Surrogate-model predictions

Mo₃Si(110)/Tc(10-11) stack / ML-predicted r²SCAN+rVV10 / work of interfacial separation: 5.37 J m-2
CaMg₂N₂(0001)/hexagonal MoTe₂(0001) stack / ML-predicted r²SCAN+rVV10 / work of interfacial separation: 0.56 J m-2
Tl(0001) on N-terminated Ta₂N(0001) (ε-Fe2N structure) / ML-predicted r²SCAN+rVV10 (remark: this method has passed no lab check, and failed one on pairs that react) / work of separation (WoS): 0.95 J m-2
TaAs(103)/Pt₂Si(101) stack / ML-predicted r²SCAN+rVV10 / work of interfacial separation: 2.06 J m-2
WSi₂(101)/HfH₂(101) stack / ML-predicted r²SCAN+rVV10 / work of interfacial separation: 2.93 J m-2
NbRh₃(110)/CaBr₂(110) stack / ML-predicted r²SCAN+rVV10 (remark: this method failed a lab check: work of separation) / work of interfacial separation: 0.78 J m-2
Na₂Te(110)/ScTaO₄(110) stack / ML-predicted r²SCAN+rVV10 / work of interfacial separation: 0.75 J m-2
LaCuO₃(10-14)/Ra(110) stack / ML-predicted r²SCAN+rVV10 / work of interfacial separation: 3.28 J m-2
tetragonal MoO₂(001)/Al(111) stack / ML-predicted r²SCAN+rVV10 / work of interfacial separation: 2.08 J m-2
CoPt(001)/ZnAl₂Te₄(100) stack / ML-predicted r²SCAN+rVV10 (remark: this method failed a lab check: work of separation) / work of interfacial separation: 1.93 J m-2
AlAs(110)/CdTe(110) stack / ML-predicted r²SCAN+rVV10 / work of interfacial separation: 0.49 J m-2
SrN₂O₆(110)/perovskite CaSnO₃(100) stack / ML-predicted r²SCAN+rVV10 / work of interfacial separation: 0.87 J m-2
Fd-3m NdPt2(100) on I4/mmm Na2HgO2(001) / ML-predicted r²SCAN+rVV10 (remark: this method failed a lab check: work of separation) / work of interfacial separation: 1.32 J m-2
P6/mmm ZrB2(10-11) on Im-3m W(100) / ML-predicted r²SCAN+rVV10 / work of interfacial separation: 4.82 J m-2
HoNiSb(110)/RuTe₂(110) stack / ML-predicted r²SCAN+rVV10 / work of interfacial separation: 1.9 J m-2
Mo(100)/RuO₂(101) stack / ML-predicted r²SCAN+rVV10 / work of interfacial separation: 4.22 J m-2
Cmcm NbB(010) on R-3m RbPrSe2(10-14) / ML-predicted r²SCAN+rVV10 (remark: this method failed a lab check: work of separation) / work of interfacial separation: 1.49 J m-2
CuAu(101) on BaWO4(101) (scheelite structure) / ML-predicted r²SCAN+rVV10 (remark: this method failed a lab check: a work of adhesion's change between two substrates) / work of separation (WoS): 0.51 J m-2
SnTe(110)/BiAlO₃(11-20) stack / ML-predicted r²SCAN+rVV10 / work of interfacial separation: 0.73 J m-2
Zn(0001)/Zn₂V₂O₇(110) stack / ML-predicted r²SCAN+rVV10 (remark: this method failed a lab check: work of separation) / work of interfacial separation: 0.62 J m-2
Hf₅Te₄(110)/monoclinic BiVO₄(010) stack / ML-predicted r²SCAN+rVV10 (remark: this method failed a lab check: work of separation) / work of interfacial separation: 1.35 J m-2
LuRh₂(110)/GaSb(110) stack / ML-predicted r²SCAN+rVV10 (remark: this method failed a lab check: work of separation) / work of interfacial separation: 2.63 J m-2
Ta₃Al₂C(100)/TaNi₂(112) stack / ML-predicted r²SCAN+rVV10 / work of interfacial separation: 5.24 J m-2
Fd-3m Bi2Ir2O7(100) on Fm-3m ScS(100) / ML-predicted r²SCAN+rVV10 / work of interfacial separation: 2.25 J m-2